Machine-learning estimates, not calculations

[estimated r²SCAN+rVV10] Fm-3m ZrO2(110) on a R-3c Al2O3(01-12) substrate: interface separation energy = 1.9 J m-2